ML estimates

ML-r2SCAN+rVV10 with HSE06 band edges gives MgO(100)/Mg3Sb2(10-11) a valence band offset (MgO relative to Mg3Sb2) of -3.63 eV.

ML-r2SCAN+rVV10 predicts that BAs(110) covered by Li2CN2(101) (remark: this method failed a lab check) has a work of separation W_sep of 0.53 J m-2.

ML-DFT (r2SCAN) predicts that the Ag–Zn exchange defect in Ag4AlZn4 (No. 139) (charge: 0) has a formation energy of a close antisite pair of -0.09 eV.

ML-r2SCAN with hybrid band edges predicts that amorphous Ta0.9Si0.1O2.45 on monolayer WS2 (remark: a learned potential made the glass; this method failed a lab check) has a conduction band offset (CBO, Ta0.9Si0.1O2.45 relative to WS2) of 0.66 eV.

ML-HSE06, on the structure from r2SCAN+rVV10 predicts that S2Sb2Te (No. 166) has a high-frequency dielectric constant (HSE06) of 19.9.

ML-DFT (r2SCAN) gives the (001) surface plane of NaPrSe4Ti (No. 113) (remark: 4f levels left out) an ionisation energy of 4.90 eV.

ML-r2SCAN+rVV10 with HSE06 band edges predicts that C2/m Ga4GeO8(20-1) on Fd-3m Si(111) has a valence band offset (Ga4GeO8 relative to Si) of -3.25 eV.

ML-r2SCAN+rVV10 predicts that Sb2S3(100) covered by BaSb2O6(10-12) (remark: this method failed a lab check) has a work of separation W_sep of 0.50 J m-2.

ML-r2SCAN+rVV10 with HSE06 band edges gives ZnSe(110)/AlSb(110) a valence band offset (ZnSe relative to AlSb) of -1.19 eV.

ML-DFT (r2SCAN) predicts that FeInNi (No. 107) has a plasma frequency ωp of 5.93 eV.

ML-DFT (r2SCAN) predicts that CaGa4S7 (No. 31) (remark: without LO-TO splitting) has a maximum zone-center phonon frequency (no LO-TO splitting) of 416 1/cm.

ML-r2SCAN+U and HSE06 gives In2O4Si (No. 227) a static dielectric constant ε0 of 14.9.

ML-DFT (r2SCAN) gives the (010) surface plane of Na5Zn4 (No. 12) a workfunction of 2.76 eV.

ML-DFT (r2SCAN) gives the (105) surface plane of CuPt3Sc4 (No. 139) a workfunction of 3.43 eV.

ML-DFT (r2SCAN) predicts that GeHf2SiTe2 (No. 115) has an electron-phonon resistivity at 300 K of 16.0 micro-ohm cm.

ML-DFT (r2SCAN) predicts that N8SrY5 (No. 15) (remark: without LO-TO splitting) has a maximum zone-center phonon frequency (no LO-TO splitting) of 1600 1/cm.

ML-r2SCAN with hybrid band edges gives amorphous Sc0.8Y0.2O1.5 on top of Ge (remark: a learned potential made the glass; this method failed a lab check) a conduction band offset (CBO, Sc0.8Y0.2O1.5 relative to Ge) of 2.67 eV.

ML-DFT (r2SCAN) gives amorphous Al54B35Si11 oxynitride with 12% N (remark: a learned potential made the glass) an εs of 6.54.

ML-DFT (r2SCAN) predicts that the (10-10) surface of K3Rb3Sn2H6I4O7 (P3) has an ionisation energy of 4.99 eV.

ML-DFT (r2SCAN) gives the (100) surface plane of Ge12Pb (No. 225) a surface energy of 0.93 J m-2.

ML-r2SCAN with HSE06 band edges predicts that the VIr–ZnO(000-1) interface (remark: this method failed a lab check) has an n-type barrier height of 0.03 eV.

ML-DFT (r2SCAN) gives Cl2F4IrK (No. 132) a static dielectric constant ε0 of 5.76.

ML-DFT (r2SCAN) gives SrLu5Se6 (C2/m) a plasma frequency ωp of 4.75 eV.

ML-DFT (r2SCAN) gives Al2(HPO3)3 (aluminum phosphite) (No. 176) (at a temperature of 300 K) a lattice thermal conductivity κ_pure of isotopically pure material of 5.5 W/m·K.